Calculated results with some random noise added

A pair made of a Sc atom occupying a Si lattice site and the C self-interstitial in 4H-SiC was studied in approximate HSE (remark: Sc_Si–C_i(+3) can rearrange into a lower defect; Sc_Si–C_i(+3) may not be converged), where its transition level ε(3+/+) measured from the VBM equals -0.34 eV.

Within approximate HSE, a pair made of a Ga atom occupying an Al lattice site and a Hf atom occupying an Al lattice site in α-Al₂O₃ (remark: some electrons of Ga_Al–Hf_Al(-3) may be the host's own) is found to have a transition level ε(−/3−) measured from the VBM of 7.84 eV.

Within approximate HSE, a pair made of a Sn atom occupying a Ga lattice site and the O self-interstitial in β-Ga₂O₃ (remark: Sn_Ga–O_i(+1) is lower with its parts further apart) is found to have a transition level ε(+/−) measured from the VBM of 2.58 eV.

Within approximate HSE, a vacancy in Si (remark: the host may rearrange around v_Si(-2)) is found to have a transition level ε(−/2−) measured from the VBM of 1.01 eV.

Within approximate HSE, a pair made of a S atom occupying an O lattice site and a Sn atom occupying a Hf lattice site in monoclinic HfO₂ (P2₁/c) (remark: a level of S_O–Sn_Hf may be missing) is found to have a transition level ε(2+/0) measured from the VBM of 1.88 eV.

Within approximate HSE, a pair made of an Al atom occupying a Zr lattice site and a Ca atom occupying a Zr lattice site in monoclinic ZrO₂ (P2₁/c) (remark: the host may rearrange around Al_Zr–Ca_Zr(0); the host may rearrange around Al_Zr–Ca_Zr(-1)) is found to have a transition level ε(0/−) measured from the VBM of 1.14 eV.

Within approximate HSE, a pair made of a Ge atom occupying a Si lattice site and a S atom occupying an O lattice site in low quartz (SiO₂) is found to have a transition level ε(0/−) measured from the VBM of 6.18 eV.

Within approximate HSE, a pair made of a Hf atom occupying an In lattice site and an In vacancy in c-In₂O₃ (remark: the host may rearrange around Hf_In–v_In(+1)) is found to have a transition level ε(+/2−) measured from the VBM of 1.73 eV.